# Estimates from a network trained on simulations for possibly hypothetical materials (not first-principles results)

With ML-r²SCAN with hybrid band edges, we obtain for the 4H-SiC–amorphous Ba₀.₈Ge₀.₂O₁.₂ interface (remark: a learned potential made the glass; this method failed a lab check) a conduction band discontinuity (insulator minus the semiconductor) of -0.07 eV.